Machine-learning estimates, not calculations

* Pm-3m PrHg(110) on P-3m1 HfTe2(0001): ML-r2SCAN+rVV10 separation work 1.04 J/m2
* β-WP2(010) deposited on trigonal lanthanum oxide (0001): ML-r2SCAN+rVV10 (remark: this method failed a lab check: work of separation) separation work 0.76 J/m2
* α-Th(110) deposited on tetragonal niobium arsenide (103): ML-r2SCAN+rVV10 separation work 2.81 J/m2
* rhombohedral KNdS2(10-14) deposited on orthorhombic Ba2PdF6(100): ML-r2SCAN+rVV10 separation work 1.03 J/m2
* rhombohedral nickel subsulfide (10-11) deposited on cubic cesium lead bromide (110): ML-r2SCAN+rVV10 (remark: this method failed a lab check: work of separation) separation work 0.38 J/m2
* P63/mmc TaS2(0001) on Fm-3m PaN(111): ML-r2SCAN+rVV10 separation work 3.17 J/m2
* trigonal MgBe2N2(10-11) deposited on rhombohedral rhodium trifluoride (10-14): ML-r2SCAN+rVV10 separation work 2.21 J/m2
* C15 MgCu2(111) deposited on tetragonal silver indium selenide (110): ML-r2SCAN+rVV10 (remark: this method failed a lab check: work of separation) separation work 1.45 J/m2
* cubic iron(110) deposited on palmierite-type barium orthovanadate (01-12): ML-r2SCAN+rVV10 (remark: this method failed a lab check: work of separation) separation work 0.9 J/m2
* orthorhombic cobalt digermanide (110) deposited on cubic argon(111): ML-r2SCAN+rVV10 (remark: this method failed a lab check: work of separation) separation work 0.17 J/m2
* P63/m Nb3Te4(10-10) on C2/c BiVO4(010): ML-r2SCAN+rVV10 (remark: this method failed a lab check: work of separation) separation work 1.26 J/m2
* L12 CuAu3(111) deposited on AlB2-type yttrium disilicide (10-10): ML-r2SCAN+rVV10 separation work 2.2 J/m2